formula; space group; system; method; E_vac − E_VBM [eV]
(201) V₄CuNiO₁₂ surface; C2; -; ML-r2SCAN; 7.6
(001) AlSeBr surface; Pbca; -; ML-r2SCAN+rVV10; 7.1
(202̄1) BaMgRu₂O₈ surface; P3̄; -; ML-r2SCAN; 5.8
(114) BaAc₂Ta₂O₉ surface; I4/mmm; -; ML-r2SCAN; 5.7
(010) CuCdGaS₃ surface; Cm; -; ML-r2SCAN+rVV10; 5.4
(0001) CrCl₃ surface; R3̄; -; ML-r2SCAN+rVV10; 7.6
Cs2SrGeO4; P21/m; (010) surface; ML-r2SCAN; 3.7
(010) Ca₂Sc₂O₅ surface; C2/c; -; ML-r2SCAN; 4.8
BeB4O6(OLi)2; P21; (100) surface; ML-r2SCAN; 6.9
AgScS2; I41/amd; (101) surface; ML-r2SCAN; 5.3
MgGa2SnP4; I-42m; (102) surface; ML-r2SCAN; 5.5
(001) Fr₂RbSbP₂Au₃Se₉ surface; C2/m; -; ML-r2SCAN+rVV10; 4.4
(001) AlTi₂TaO₈ surface; C222; -; ML-r2SCAN; 7.1
Al8GeAs6Te; F-43m; (110) surface; ML-r2SCAN; 5.3
(111̄) Eu₃P₃N₇ surface; P2/c; -; ML-r2SCAN; 2.0
(112̄0) Zn₃O₂S surface; P3m1; -; ML-r2SCAN+rVV10; 6.2
(112) Al₂AsP surface; P4̄m2; -; ML-r2SCAN+rVV10; 5.8
(0001) Ag₃GeS surface; R3̄m; -; ML-r2SCAN; 5.1
(100) Mg₂SeO₅ surface; C2/c; -; ML-r2SCAN+rVV10; 7.1
(201̄) CaV₂O₆ surface; C2/m; -; ML-r2SCAN; 8.6
(001) Ca₂OTe surface; P4/nmm; -; ML-r2SCAN+U; 4.7
(011) Ga₄PoAu₃O₁₂ surface; P2₁2₁2₁; -; ML-r2SCAN; 6.2
(110) K₂PdSi₅S₁₂ surface; P4/nbm; -; ML-r2SCAN+rVV10; 4.7
(011̄2) NiVO₂ surface; R3̄m; -; ML-r2SCAN+U; 3.6
(100) NaFeGeO₄ surface; Pnma; -; ML-r2SCAN; 4.6
(101̄0) RaAl₁₂O₁₉ surface; P6₃/mmc; -; ML-r2SCAN; 5.6
(010) Be₂PN₃ surface; Cc; -; ML-r2SCAN; 6.5
MgZn2As2; I41/acd; (001) surface; ML-r2SCAN+rVV10; 4.5
(001) MnFe₂TeSe₂ surface; Pmmn; -; ML-r2SCAN; 5.0
(011̄) P₄O₇Se surface; P1̄; -; ML-r2SCAN+rVV10; 6.7
(001) FrYS₄ surface; P4/nbm; -; ML-r2SCAN+rVV10; 1.3
(001) Sr₂MgAl₂O₆ surface; I4/mmm; -; ML-r2SCAN; 3.8